Estimates, from a fitted model

For each compound: ML-estimated band gap [electronvolts]; ML-estimated thermal conductivity [W/(m K)]; ML-estimated melting point [K]; ML-estimated bulk modulus [gigapascals]
Cd₃S₆Tb₂, 2.53, 1.68, 1495, 63
GaMo4Sb1.6In2.4Te4, 0.48, 2.07, 1262, 45.2
Mo2SBr1.8O0.2, 1.40, 1.52, 997, 31.1
CdO₀.₉F₀.₁, 2.72, 4.26, 1540, 137
Ia3̄ Mg₂.₄Zn₀.₆N₂, 2.52, 7.1, 1747, 121
Ag₀.₅Li₀.₅In₂AsSe₂, 1.13, 1.15, 1135, 40.0
Rb₅Te₄Tl, 1.58, 0.52, 903, 14.4
LaORbSe, 3.55, 2.05, 1552, 46.7
Er0.25Ho0.75In3S6, 1.39, 1.04, 1328, 72
S₂Tb, 1.94, 2.42, 1893, 89
Sm3Ca3Mg10Co5O24, 2.58, 2.49, 1954, 145
PtTaS0.03Se2.97, 0.57, 2.07, 1412, 50.1
AlCa₂IrO₆, 0.84, 4.02, 1862, 192
Ag2BeSiSe4, 2.77, 0.52, 1112, 62
La₃.₆Y₀.₄Co₃O₉.₇₈, 1.11, 2.64, 1918, 145
BaSc₂Se₄, 1.74, 1.54, 1714, 58
Cr₆K₂O₁₇STe₂, 2.56, 2.14, 1459, 70
MoSe1.77S0.23, 1.57, 20.1, 1457, 49.1
AlSe₅Sr₂Tm, 2.67, 0.82, 1541, 46.7
Nb₂Se₉Sr₃, 1.32, 0.77, 1353, 41.5
Sn0.14TePb0.86, 0.17, 1.57, 1140, 41.2
Cmcm AgKTe₃Zr, 0.52, 0.59, 1166, 28.1
CaCu₂Se₄Sn, 1.50, 1.15, 1088, 44.9
F4̄3m GaP₀.₁Sb₀.₉, 0.74, 9.6, 964, 60
BaSe₀.₆Te₀.₄, 3.25, 3.31, 1962, 37.1
EuFe₂O₆W, 1.32, 2.44, 1613, 145
CdCsI₃, 3.25, 0.335, 709, 13.7
Cd3(B25C4)2, 2.17, 27.7, 2277, 201
Cd₀.₇₁Zn₀.₂₉PSe₃, 2.25, 1.28, 974, 33.6
Nd2SI2O11, 4.50, 1.11, 1183, 58
AsS₄TbZn, 2.23, 1.07, 1191, 44.8
I4̄2d K₀.₄Li₀.₅₅In₀.₁Ga₀.₉Te₂, 1.62, 1.21, 914, 23.8